Estimated by a model fitted to DFT

Q: What does ML-estimated HSE06 give for the 1NN complex of a vacant Zr site with Zn substituting for Si in zircon (ZrSiO4)?
A: The binding energy for Zn_Si(-1) + v_Zr(0) → Zn_Si–v_Zr(-1) is 1.35 eV.